These calculated values have been blurred a little, so none is exact

rutile SnO2, vacant tin site paired with a hydrogen interstitial by approximate HSE06 (remark: v_Sn–H_i can rearrange into a lower defect) -> energy of the -2/-3 transition below the conduction band bottom 0.2 eV
m-ZrO2, vacant Zr site in the first coordination shell of F occupying one O site by approximate HSE06 (remark: the host may rearrange around F_O–v_Zr(+1); the host may rearrange around F_O–v_Zr(0); F_O–v_Zr can rearrange into a lower defect) -> E_C − ε(+1/0) 4.01 eV
4H-CSi, defect pair of vanadium on the Si site and P on the C site by approximate HSE06 -> E_CBM - E(2+/1+) 2.54 eV
hexagonal GaN, Ga vacancy beside a F_N substitution by approximate HSE06 -> +2/+1 level below the conduction band minimum 2.54 eV
monoclinic HfO2, C on O's site next to Sr on Hf's site by approximate HSE06 (remark: the host may rearrange around C_O–Sr_Hf(+1)) -> +2/+1 transition level relative to the CBM (downward) 2.31 eV